Neural-network predictions (not calculations).

crystal  method  remark  conduction band offset Ec(second layer) − Ec(first layer) [eV]
Al0.5Ga0.5P/Al0.25Ga0.75As0.875P0.125 on GaAs(001)  ML-HSE06 + spin-orbit coupling  this method failed a lab check  0.35
Al0.75Ga0.25Sb/In0.875Ga0.125As0.875P0.125 on ZnS(001)  ML-HSE06 + spin-orbit coupling  this method failed a lab check  -0.24
junction between GaAs0.4375P0.5625 and Al0.5625Ga0.4375As0.375Sb0.625, strained to In0.018Ga0.982As (110)  ML-HSE06 + spin-orbit coupling  this method failed a lab check  -0.15
junction between In0.125Al0.6875Ga0.1875N and AlN, strained to GaN (0001)  ML-HSE06 + spin-orbit coupling  this method failed a lab check  1.02
junction between In0.9375Ga0.0625As0.9375Sb0.0625 and In0.5Ga0.5As0.5625Sb0.4375, strained to InSb (001)  ML-HSE06 + spin-orbit coupling  this method failed a lab check  0.24
junction between Ge and Al0.4375Ga0.5625As0.3125Sb0.6875, strained to ZnTe (001)  ML-HSE06 + spin-orbit coupling  this method failed a lab check  0.84
junction between InP and In0.25Al0.375Ga0.375As0.25Sb0.75, strained to GaSb (001)  ML-HSE06 + spin-orbit coupling  this method failed a lab check  0.50
junction between Si0.03125Ge0.96875 and MgS, strained to Si0.5Ge0.5 (001)  ML-HSE06 + spin-orbit coupling  this method failed a lab check  0.43
junction between Ge and Zn0.1875Mg0.8125S0.875Se0.125, strained to Si0.5Ge0.5 (001)  ML-HSE06 + spin-orbit coupling  this method failed a lab check  0.27
GaAs0.625Sb0.375/AlSb on InP(001)  ML-HSE06 + spin-orbit coupling  this method failed a lab check  0.45
InAs0.5625P0.4375/Al0.3125Ga0.6875Sb on GaSb(110)  ML-HSE06 + spin-orbit coupling  this method failed a lab check  1.09
junction between Zn0.875Mg0.125Se and Al0.375Ga0.625As, strained to Ge (001)  ML-HSE06 + spin-orbit coupling  this method failed a lab check  0.24